These calculated values have been blurred a little, so none is exact.

The approximate hybrid DFT (HSE06) number for the pairing energy (energy released on pairing) for Fermi level at the valence band maximum of Ga on the Si site complexed with P on the C site in 4H-SiC is about 0.04 eV.
Density functional theory with approximate hybrid DFT (HSE06) puts the pairing energy (energy released on pairing) for W_Hf (q = -3) + V_O (q = 0) → (W_Hf-V_O) (q = -3) for W on the Hf site complexed with the O vacancy in ordered Hf₀.₅Zr₀.₅O₂ (Pc, #7, long-range-ordered alloy) (remark: some electrons of W_Hf–v_O(-3) may be the host's own; some electrons of W_Hf(-3) may be the host's own) at 1.5 eV.
Note on Ag on the Cd site complexed with the Cd vacancy in cadmium telluride CdTe (remark: Ag_Cd–v_Cd(-3) is lower with its parts further apart; Ag_Cd–v_Cd can rearrange into a lower defect): pairing energy (energy released on pairing) for Ag_Cd (q = -1) + V_Cd (q = -2) → (Ag_Cd-V_Cd) (q = -3) with approximate hybrid DFT (HSE06) is about -0.47 eV.
For a system consisting of Hf on Al's site next to a vacancy of Al in wurtzite AlN (P63mc) (remark: v_Al can rearrange into a lower defect), the approximate hybrid DFT (HSE06) pairing energy (energy released on pairing) for Hf_Al (q = +1) + V_Al (q = -1) → (Hf_Al-V_Al) (q = 0) is about 1.3 eV.
According to approximate PBE0, the pairing energy (energy released on pairing) for C_N (q = +1) + Hf_Si (q = 0) → (C_N-Hf_Si) (q = +1) for C on the N site complexed with Hf on the Si site in β-Si₃N₄ (P6₃/m, #176) equals about -0.37 eV.
This section concerns Hf on the Al site complexed with N on the O site in rhombohedral LaAlO₃ (R-3c, #167) (remark: Hf_Al–N_O(+5) is lower with its parts further apart; Hf_Al–N_O(+5) may not be converged), whose pairing energy (energy released on pairing) for Hf_Al (q = +1) + N_O (q = +4) → (Hf_Al-N_O) (q = +5) in approximate hybrid DFT (HSE06) is -0.55 eV.
In the case of F on the O site complexed with the O vacancy in rutile TiO₂ (remark: sensitive to the host's soft mode; F_O–v_O(+3) may not be converged), the pairing energy (energy released on pairing) for F_O (q = +1) + V_O (q = +2) → (F_O-V_O) (q = +3) from approximate hybrid DFT (HSE06) is about -0.1 eV.
Q: What is the approximate hybrid DFT (HSE06) pairing energy (energy released on pairing) for Fermi level at the conduction band minimum for N on the O site complexed with the O vacancy in cuprite Cu₂O? A: -0.03 eV.
Approximate hybrid DFT (HSE06) | F on the O site complexed with Y on the Zr site in monoclinic ZrO₂ (P2₁/c, #14) | pairing energy (energy released on pairing) for Fermi level in the middle of the gap | 0.46 eV
Q: What is the approximate DFT (r2SCAN) pairing energy (energy released on pairing) for O_C (q = 0) + V_Si (q = -1) → (O_C-V_Si) (q = -1) for O on the C site complexed with the Si vacancy in 3C-SiC (F-43m, #216) (remark: v_Si can rearrange into a lower defect)? A: about 4.1 eV.
Next is a vacancy of O next to interstitial H in InGaZnO4 (P2/m, an ordered alloy) (remark: v_O–H_i(+3) may not be converged), where approximate DFT (r2SCAN) puts the pairing energy (energy released on pairing) for V_O (q = +2) + Hᵢ (q = +1) → (V_O-Hᵢ) (q = +3) at -0.4 eV.
In approximate hybrid DFT (HSE06), the pairing energy (energy released on pairing) for Mg_In (q = -1) + N_P (q = 0) → (Mg_In-N_P) (q = -1) associated with Mg on the In site complexed with N on the P site in indium phosphide InP is 0.25 eV.
Going by approximate hybrid DFT (HSE06), the pairing energy (energy released on pairing) for N_O (q = +3) + V_Al (q = -1) → (N_O-V_Al) (q = +2) for N on the O site complexed with the Al vacancy in rhombohedral LaAlO₃ (remark: the host may rearrange around v_Al(-1)) should be about 6.1 eV.
Property: pairing energy (energy released on pairing) for Al_Ge (q = 0) + N_O (q = +4) → (Al_Ge-N_O) (q = +4); system: Al on the Ge site complexed with N on the O site in rutile GeO₂ (P4₂/mnm, #136) (remark: Al_Ge–N_O(+4) may not be converged; the host may rearrange around N_O(+4)); approximate PBE0 value: 3.15 eV.
Evaluating the pairing energy (energy released on pairing) for Fermi level at the host's own trapped hole's level for Ca on the Hf site complexed with interstitial Cu in monoclinic HfO₂ (remark: the host may rearrange around Ca_Hf(0)) with approximate hybrid DFT (HSE06) gives about -0.20 eV.
